Li2HgCl4 [#121] by ML-r2SCAN+rVV10 → hole mass (in the ab plane) 2.7 m_e
LiCoO3 [R-3] by ML-r2SCAN+U → hole mass (in the ab plane) 4 m_e
Al2AsP [#122] by ML-r2SCAN+rVV10 → hole mass (in the ab plane) 0.6 m_e
CsSnSbF6 [#143] by ML-DFT (r2SCAN) → hole mass (in the ab plane) 5 m_e
Ca4As2O [I4/mmm] by ML-r2SCAN+rVV10 → hole mass (in the ab plane) 0.8 m_e
LiSrCuF6 [#149] by ML-DFT (r2SCAN) → hole mass (in the ab plane) 21 m_e
SrMgBiH [#129] by ML-DFT (r2SCAN) → hole mass (in the ab plane) 0.4 m_e
Sr4MgNbRu3O15 [#194] by ML-DFT (r2SCAN) → hole mass (in the ab plane) 3 m_e
RbMnSbF6 [#149] by ML-r2SCAN+U+rVV10 → hole mass (in the ab plane) 14 m_e
BaGaAlSe4 [#125] by ML-r2SCAN+rVV10 → hole mass (in the ab plane) 1.0 m_e
MnTi2Sb2(PO4)6 [R-3] by ML-r2SCAN+U → hole mass (in the ab plane) 12 m_e
CsLiZrBr6 [P-31c] by ML-r2SCAN+rVV10 → hole mass (in the ab plane) 11 m_e
GdZn2VO6 [#146] by ML-DFT (r2SCAN) → hole mass (in the ab plane) 2.2 m_e
Sr2SeTe [#160] by ML-r2SCAN+rVV10 → hole mass (in the ab plane) 0.9 m_e
Rb3Tl(SeO4)2 [#164] by ML-DFT (r2SCAN) → hole mass (in the ab plane) 2.5 m_e
BaCuCr2O8 [#148] by ML-DFT (r2SCAN) → hole mass (in the ab plane) 7 m_e
Ag3CaCd2F9 [#164] by ML-DFT (r2SCAN) → hole mass (in the ab plane) 8 m_e
SrIrO4 [#88] by ML-DFT (r2SCAN) → hole mass (in the ab plane) 8 m_e
CuHfO3 [#148] by ML-DFT (r2SCAN) → hole mass (in the ab plane) 5 m_e
AgAlGeS4 [I-4] by ML-DFT (r2SCAN) → hole mass (in the ab plane) 2.4 m_e
C8H24Te6BiN2RbMo12 [#148] by ML-r2SCAN+rVV10 → hole mass (in the ab plane) 4 m_e
In3SeF7 [#156] by ML-r2SCAN+rVV10 → hole mass (in the ab plane) 7 m_e
BaSnF6 [R-3] by ML-DFT (r2SCAN) → hole mass (in the ab plane) 9 m_e
Th2N2Te [#139] by ML-DFT (r2SCAN) → hole mass (in the ab plane) 0.4 m_e
TlTc(NO4)2 [#148] by ML-DFT (r2SCAN) → hole mass (in the ab plane) 6 m_e
Cs3K(TeO4)2 [#164] by ML-DFT (r2SCAN) → hole mass (in the ab plane) 15 m_e
Sr4CeTh3N8 [#166] by ML-r2SCAN+rVV10 → hole mass (in the ab plane) 0.7 m_e
K3P [P63/mmc] by ML-r2SCAN+rVV10 → hole mass (in the ab plane) 4 m_e
Li2CaI4 [I-42m] by ML-r2SCAN+rVV10 → hole mass (in the ab plane) 2.1 m_e
Bi2CdO6 [#150] by ML-DFT (r2SCAN) → hole mass (in the ab plane) 8 m_e
BeSrMo2O8 [#119] by ML-DFT (r2SCAN) → hole mass (in the ab plane) 4 m_e
K6SI4 [P4/mnc] by ML-r2SCAN+rVV10 → hole mass (in the ab plane) 5 m_e